Surrogate-model predictions

ML-HSE06 predicts that the nearest-neighbour pair of substitutional C on the As site and an interstitial F atom in In0.5Ga0.5As, with In and Ga in alternate (001) planes (the real alloy is mostly random) has a binding energy (positive if they attract) (C_As(-1) + F_i(+1) → C_As–F_i(0)) of 0.91 eV.
ML-estimated HSE06 gives cobalt migration by the interstitial mechanism in Al2O3 in C2/m (θ-phase, charge +1) a diffusion barrier of 0.25 eV.
ML-HSE06 predicts that C on O's site next to Mo on Ga's site in beta-Ga2O3 has a reaction energy gain for C_O(+4) + Mo_Ga(+3) → C_O–Mo_Ga(+7) of -2.88 eV.
estimated HSE06 gives Ge substituting for Ga next to Na in place of one Ga atom in zinc-blende GaAs in F-43m (remark: shallow levels aren't counted) a transition level above valence band (0/-1) of 0.08 eV.
estimated HSE06 predicts that a Cu atom at an interstitial site beside Zn replacing an Y atom in bixbyite Y2O3 has a binding energy (attraction positive) for Zn_Y(-1) + Cu_i(+2) → Zn_Y–Cu_i(+1) of 1.52 eV.
ML-HSE06 predicts that the V_S-Li_i complex in zinc-blende ZnS has a binding energy (positive if they attract) (v_S(-2) + Li_i(+1) → v_S–Li_i(-1)) of 1.97 eV.
ML-estimated HSE06 predicts that gallium substituting for hafnium paired with substitutional titanium on the hafnium sublattice in HfSiO4 in I41/amd has a complex binding energy for total charge -1 of 0.12 eV.
ML-estimated HSE06 gives Mn at an interstitial site as a nearest neighbour of one Te atom in place of a host O atom in monoclinic ZrO2 a binding energy associated with Te_O(0) + Mn_i(-1) → Te_O–Mn_i(-1) of 0.49 eV.
ML-estimated HSE06 gives N at an interstitial site and Ca occupying one Hf site side by side in monoclinic HfO2 an association energy for Ca_Hf(-2) + N_i(+2) → Ca_Hf–N_i(0) of 1.7 eV.
ML-HSE06 predicts that Be substituting for B paired with Sn at a B site in h-BN (remark: shallow levels aren't counted) has a ε(+1/0) referenced to the valence band edge of 0.34 eV.
surrogate HSE06 predicts that a complex of P replacing a La atom and a Cu atom at an interstitial site in hexagonal La2O3 has a charge-conserving binding energy for P_La(+2) + Cu_i(+1) → P_La–Cu_i(+3) of 0.6 eV.
ML-r2SCAN predicts that He interstitial in Ir in Fm-3m (fcc) has a migration barrier of 0.37 eV.
ML-predicted r2SCAN predicts that mobile interstitial Cd in charge state +2 in Si3N4 (β-phase) has a kinetic barrier to long-range diffusion of 0.04 eV.
surrogate HSE06 predicts that the F_O-Zn_Hf complex in HfZrO4 in Pc (an ordered alloy) (remark: shallow levels aren't counted) has a location of ε(-1/-3) above the valence band edge of 5.24 eV.
ML-HSE06 gives a complex of Au substituting for C and B on the C site in 4H-SiC in P63mc a fixed-charge binding energy (q = 0) of 1.09 eV.
estimated r2SCAN predicts that La(i) [+3] in GaSb in F-43m (zinc-blende) has an energy barrier for diffusion (excluding formation) of 1.43 eV.
ML-HSE06 predicts that the first-neighbour pair formed by the Sc_Ti substitutional defect and Li at a site normally held by Ti in rutile TiO2 in P42/mnm (remark: shallow levels aren't counted) has a thermodynamic -1/-2 level above the valence band of 0.62 eV.
ML-hybrid DFT (HSE06) gives interstitial vanadium complexed with interstitial K in alpha-germanium (remark: shallow levels aren't counted) a donor level (+/0) above Ev of 0.67 eV.
ML-HSE06 predicts that the nearest-neighbour configuration of one Cu atom in an interstitial position and As occupying one Si site in quartz (SiO2) in P3221 has a binding energy (positive if they attract) (As_Si(+1) + Cu_i(+2) → As_Si–Cu_i(+3)) of -2.2 eV.
estimated HSE06 predicts that Ge on In's site next to P on In's site in zinc-blende InP in F-43m has a binding energy when E_F lies at mid-gap of -0.51 eV.
surrogate HSE06 gives the Hf_Zr-Lu_Zr pair in zircon-type ZrSiO4 (remark: shallow levels aren't counted) a 0/-1 ionization level above the VBM of 0.4 eV.
ML-estimated HSE06 predicts that a complex of scandium in place of one magnesium atom and a Zr_Mg substitution in rock-salt MgO (remark: shallow levels aren't counted) has a transition level for +3/+2 relative to the VBM of 4.22 eV.
surrogate r2SCAN gives F on Ti moving with a neighbouring V_Ti in TiSi2 in Fddd (C54) a migration barrier of 3.37 eV.
ML-HSE06 predicts that S substituting for O directly beside the Be-on-Ge substitution in alpha-quartz GeO2 has a stabilization energy of the pair in Be_Ge(0) + S_O(0) → Be_Ge–S_O(0) of 3.01 eV.
surrogate HSE06 predicts that Sn at a site normally held by Ga directly beside the Cr interstitial in wurtzite GaN in P63mc (remark: shallow levels aren't counted) has a transition level for +3/+2 relative to the VBM of 1.1 eV.
ML-r2SCAN predicts that substitutional Pd on the Si sublattice diffusing with a Si vacancy in NiSi (orthorhombic) has a migration barrier of 1.73 eV.
ML-predicted r2SCAN gives Bi on the Ti site paired with a Ti vacancy in TiC in Fm-3m (rock-salt) a rate-limiting migration barrier of 5.41 eV.
ML-predicted r2SCAN predicts that diffusing Pt interstitials, q = 0 in BAs (zinc-blende) has a hopping barrier for long-range diffusion of 1.21 eV.
ML-HSE06 gives interstitially diffusing Pd with charge +2 in ZnSe in F-43m (zinc-blende) an energy barrier for diffusion (excluding formation) of 0.67 eV.
estimated r2SCAN predicts that the Ag_Ni-V_Ni pair in NiSi2 (fluorite-type) has a kinetic barrier to long-range diffusion of 3.45 eV.
ML-estimated HSE06 predicts that the V_N-Fe_i pair in wurtzite AlN has a reaction energy gain for v_N(+1) + Fe_i(+1) → v_N–Fe_i(+2) of 0.18 eV.
ML-estimated HSE06 predicts that the F-on-O substitution as a nearest neighbour of a single B atom replacing In in bixbyite In2O3 has an energy gain upon B_In(0) + F_O(+1) → B_In–F_O(+1) of 0.62 eV.